Output of a DFT surrogate

With ML-r2SCAN+rVV10, we obtain for the (10-12) surface of CdS [P6422] a surface energy of 0.60 J/m². Calculations on Zn4Co12N3 [P-6m2] with ML-r²SCAN yield a mean linear thermal expansion at 300 K of 12.8 ppm/K. With ML-r2SCAN on a learned potential's paths, we obtain for vacancy-mediated Ti self-diffusion in TiZn [P-6m2] (path: the easiest) a migration barrier of 1.03 eV. Calculations on the (110) facet of Zr3O3N2 [Cmcm] with ML-r2SCAN+rVV10 yield an ionization potential of 5.56 eV.